Formula & Symmetry & System & Method & Remark & Result \\
\hline
rhombohedral LaLuSi$_{2}$Se$_{6}$ & R3 & - & ML-r²SCAN & - & estimated band gap 2.29 eV \\
AlN/In$_{0.375}$Al$_{0.5625}$Ga$_{0.0625}$N heterojunction (substrate: GaN(10−10)) & - & - & ML-HSE06 + SOC & this method failed a lab check & hole barrier from the first layer into the second -0.62 eV \\
rhombohedral CeGa$_{3}$HgBr$_{10}$ & R-3m & - & ML-r2SCAN+rVV10 & - & formation energy -1.14 eV/atom \\
tetragonal Pu$_{5}$Ga$_{3}$ & I4$_{1}$/amd & - & ML-r²SCAN & - & estimated band gap 0.00 eV \\
trigonal RbTlCaCl$_{6}$ & P-31c & - & ML-r2SCAN+rVV10 & - & estimated band gap 3.06 eV \\
orthorhombic Cu$_{4}$Bi$_{2}$O(100) surface & Cmcm & - & ML-r²SCAN & - & surface energy 0.39 J/m2 \\
BiCuO3 & Pnma & - & ML-r²SCAN & - & mean linear thermal expansion at 300 K 6.7 ppm/K \\
rhombohedral elemental bismuth & R-3m & single manganese impurity atom & ML-r2SCAN+rVV10 & - & heat of solution from its element 1.04 eV \\
Fe$_{3}$Bi/a-Al$_{2}$O$_{3}$ interface, with 4.5 O/nm² at the interface & - & - & ML-r²SCAN & a learned potential made the glass; this method failed a lab check & effective work function 4.95 eV \\
orthorhombic Sr$_{2}$ScGaS$_{5}$ & Cmc2$_{1}$ & substitutional Br on the S site & ML-HSE06 & further charges may be stable & transition level above valence band (+1/0) 2.82 eV \\
tetragonal Pt$_{3}$Ge (101)/fluorite CaF$_{2}$ (111) interface & - & - & ML-r2SCAN+rVV10 with HSE06 band edges & this method failed a lab check & electron barrier 4.22 eV \\
C$_{0.96}$Zr$_{0.04}$ glass (ρ = 2.694 g/cm³) & - & - & ML-r2SCAN+rVV10 & a learned potential made the glass & formation energy 0.56 eV/atom \\